Source of all values: a machine-learned model estimating the named method's output, not calculations or measurements. Some random noise has been added.

Q: What is the surrogate r2SCAN work of separation for rhombohedral perovskite-type LaAlO3(10-14) covered first with B at 4.9 atoms per nm² and then with Rh(111) (remark: not checked against measurements)? A: 1.7 J/m².
The relaxed separation work obtained with surrogate r2SCAN for the Ag(111)/Pd2Si(10-11) (Fe2P structure) boundary decorated with 1/2 ML of Mn (remark: not checked against measurements) is 1.8 J/m2.
With exchange and correlation described by surrogate r2SCAN+rVV10, the relaxed separation energy per unit area for Ir(111) on GaN(10-10) (wurtzite structure) with 9.1e14 Mn atoms per square centimetre where the two meet (remark: this method failed its lab check) is 3.27 J/m2.
As for the CuAu(101)/rock salt-type TaC(001) junction incorporating Cr at a dose of 1.4e15 cm^-2 (remark: not checked against measurements), the work of separation with surrogate r2SCAN comes out at 3.2 J/m2.
Note that the surrogate r2SCAN+rVV10 relaxed work of separation (cost per unit area of detaching the film, with the impurity on the more favourable face) for the Sb(0001)-on-C-ended ζ-Fe2N-type W2C(110) interface carrying 2.00 ML of B (remark: this method has passed no lab check, and failed one on pairs that react) is 1.0 J/m2.
Surrogate r2SCAN | Ag(111) bonded to MoO2(010) (tugarinovite structure) with an amount of Cl equivalent to 0.87 ML in between (remark: not checked against measurements) | relaxed film-substrate work of separation | 0.80 J/m2
The surrogate r2SCAN+rVV10 relaxed adhesion energy (work per area to split the interface, minimized over which surface keeps the impurity) for Ga(010) on TaB(111) (CrB structure) with Cl impurities at 6.1e14 cm⁻² where the two meet (remark: this method has passed no lab check, and failed one on pairs that react) is 1.20 J/m2.
In the case of Sc(0001) on B-ended aluminium diboride-type ZrB2(0001) with 9.9e14 B atoms per square centimetre trapped beneath the film (remark: not checked against measurements), the work of adhesion (energy per area to part the interface into relaxed surfaces, leaving the impurity where the energy is lower) from surrogate r2SCAN is 4.1 J/m².
Result for Al-ended 211 MAX-type Ti2AlC(0001) coated with Zn(0001), with O at 7.1 atoms per nm² at the boundary (remark: not checked against measurements), surrogate r2SCAN level, relaxed work of separation (cost per unit area of detaching the film, with the impurity on the more favourable face): 0.43 J/m2.
Density functional theory with surrogate r2SCAN puts the work of separation after relaxation for the TiN(001)/TiO2(100) (rutile structure) interface with 0.20 ML of Si (remark: not checked against measurements) at 0.2 J/m2.
System: Au(001) deposited over 5.9 atoms/nm² of N on IrO2(100) (rutile structure) (remark: not checked against measurements); functional: surrogate r2SCAN; relaxed separation energy per unit area: 0.10 J/m2.
We consider Sn(100) deposited over 0.62 ML of H on caesium chloride-type RuSi(110) (remark: not checked against measurements), for which the surrogate r2SCAN relaxed separation work is about 0.74 J/m².
We consider a layer of NiAl(110) on a substrate of MgF2(110) (rutile structure) with 5.1 atoms/nm² of O sandwiched between them (remark: this method failed a lab check: a work of adhesion's change between two substrates), for which the surrogate r2SCAN+rVV10 work of separation after relaxation is 0.5 J/m².
Result for a film of Al(001) on Mo2C(110) (ζ-Fe2N structure) with O at an areal density of 6.7 nm^-2 at the interface (remark: not checked against measurements), surrogate r2SCAN level, work of adhesion (energy per area to part the interface into relaxed surfaces, leaving the impurity where the energy is lower): about 2.5 J/m².
Based on surrogate r2SCAN, the relaxed adhesion energy (work per area to split the interface, minimized over which surface keeps the impurity) for an interface holding 1/4 ML of C between Au(001) and MnP-type NiGe(011) (remark: not checked against measurements) is estimated at 1.9 J/m².
